Ca₂H₃Br (space group P-3m1) was studied in ML-r²SCAN, where its θD (from mean phonon frequency) equals 981 K.